Approximate values from a learned model (not first-principles results)

ML-r2SCAN+rVV10 gives Cl4 Eu1 K2 [I4/mmm, tetragonal] an E_form of -2.45 eV/atom.

ML-PBE0 predicts that ScGa2CrO6 [Pna21] has a high-frequency relative permittivity of 3.96.

ML-r2SCAN with hybrid band edges predicts that the Al0.8La0.2O1.5/GaN interface (remark: a learned potential made the glass; this method failed a lab check) has a conduction band offset (insulator relative to the semiconductor) of 2.43 eV.

ML-r2SCAN+D3 predicts that glassy Sc–As–Sb–Te (14 at.% Sc, 19 at.% As, 12 at.% Sb and 55 at.% Te) (remark: a learned potential made the glass) has a formation energy per atom of -0.19 eV/atom.

ML-r²SCAN predicts that natrotantite (Na2Ta4O11) has an electron effective mass of 1.72 m_e.

ML-r²SCAN gives Mg4ZrZn5 [P4/mmm] an incompressibility of 66 GPa.

ML-r²SCAN gives CoSb2RhO8 [P21/c] an E_form of -1.34 eV/atom.

ML-r²SCAN gives the (112) surface plane of Ag1 Sc1 Se2 [I41/amd, tetragonal] an ionization potential of 5.28 eV.

ML-r²SCAN gives Na2Ag2CaCl6 [C2/m] an electron effective mass of 0.46 m_e.

ML-r²SCAN predicts that amorphous Si62Sn30B8 oxynitride with 27% N (remark: a learned potential made the glass) has an ε(0) of 8.6.

ML-r2SCAN with HSE06 band edges gives Si vacancy in Li2BaSiS4 [I-42m] (remark: further charges may be stable) a (-1/0) acceptor level above the valence band of 2.28 eV.

ML-r2SCAN+rVV10 with HSE06 band edges predicts that monoclinic As2S3 (010) grown on tetragonal Si3Ge (112) [diamond structure (110)] has a valence band offset (film relative to the substrate) of -1.06 eV.

ML-r²SCAN predicts that Fr2Ga2As2O [Pnnm] (remark: without LO-TO splitting) has a maximum zone-center phonon frequency (no LO-TO splitting) of 610 1/cm.

ML-r2SCAN+U gives PtCo2Fe(PO4)3 [Imma] (remark: without LO-TO splitting) a maximum zone-center phonon frequency (no LO-TO splitting) of 1163 1/cm.

ML-r2SCAN+rVV10 gives Ba2Ag2US5 [C2/m] (temperature: 300) a lattice contribution to the thermal conductivity at 300 K (directional average, single isotope per element, r2SCAN + BTE) of 1.10 W/(m·K).

ML-r²SCAN predicts that Cd2Ti3O8 [P63mc] has an electronic contribution to the dielectric constant from r2SCAN of 5.21.